* Al2P4Sr3 [C2/c], H interstitial defect (H_i): an ML model of the study of a defect (r2SCAN+rVV10, against HSE06's band edges) (remark: further charges may be stable) E_form (mid-gap Fermi level, growth conditions favoring the defect) 1.16 eV
* Cu2Se3Si [P1], H interstitial defect (H_i): an ML model of the study of a defect (r2SCAN, against HSE06's band edges) (remark: further charges may be stable) E_form (mid-gap Fermi level, growth conditions favoring the defect) 1.36 eV
* As4K2Sb [I4/mcm], vacant Sb site (Va_Sb), at the allowed chemical potentials that minimize its formation energy: ML-r2SCAN+rVV10 with HSE06 band edges (remark: further charges may be stable) defect formation enthalpy with the Fermi energy at midgap 1.20 eV
* OZn [F-43m], Au dopant on a Zn site (Au_Zn): an ML model of the study of a defect (r2SCAN, against HSE06's band edges) (remark: further charges may be stable) E_form (mid-gap Fermi level, growth conditions favoring the defect) 2.85 eV
* Au3Sb4Y3 [I-43d], C dopant on a Sb site (C_Sb), at the allowed chemical potentials that minimize its formation energy: ML-r2SCAN with HSE06 band edges (remark: further charges may be stable) defect formation enthalpy with the Fermi energy at midgap 4.24 eV
* Ba3Sr4O7 [Immm], interstitial Fe, in the growth that favours it most: ML-r2SCAN with HSE06 band edges (remark: further charges may be stable) defect formation enthalpy with the Fermi energy at midgap 1.91 eV
* Mg3MoN4 [Pmn21], interstitial H, in the growth that favours it most: ML-r2SCAN with HSE06 band edges (remark: further charges may be stable) defect formation enthalpy with the Fermi energy at midgap 1.31 eV
* Ga3AlP4 [I-42m], interstitial N: an ML model of the study of a defect (r2SCAN, against HSE06's band edges) (remark: further charges may be stable) E_form (mid-gap Fermi level, growth conditions favoring the defect) 3.55 eV
* ST12 Ge, H interstitial defect (H_i): an ML model of the study of a defect (r2SCAN, against HSE06's band edges) (remark: further charges may be stable) E_form (mid-gap Fermi level, growth conditions favoring the defect) 1.71 eV
* BeS [F-43m], Rh dopant on a Be site (Rh_Be), at the allowed chemical potentials that minimize its formation energy: ML-r2SCAN with HSE06 band edges (remark: further charges may be stable) defect formation enthalpy with the Fermi energy at midgap 2.04 eV
* Cu2Ga2Te3S [C2], Mg on Cu's site, in the growth that favours it most: ML-r2SCAN+rVV10 with HSE06 band edges (remark: further charges may be stable) defect formation enthalpy with the Fermi energy at midgap 1.11 eV
* Bi3InSe8Sn2 [C2/m], O dopant on a Se site (O_Se), at the allowed chemical potentials that minimize its formation energy: ML-r2SCAN+rVV10 with HSE06 band edges (remark: further charges may be stable) defect formation enthalpy with the Fermi energy at midgap 0.87 eV